NbCrAlO (P-3m1) / ML-r²SCAN / shear modulus 85 GPa
interface between Al3Sn and amorphous SiO2 / ML-r²SCAN (remark: a learned potential made the glass) / unrelaxed W_sep 0.46 J m-2
SrTeNO (P-1), H_i defect / ML-r²SCAN+rVV10 with HSE06 band edges (remark: further charges may be stable) / (+/0) thermodynamic transition level above the valence band edge 0.68 eV
V2GeC MAX phase / ML-r²SCAN / bare plasma frequency ω_pl 4.23 eV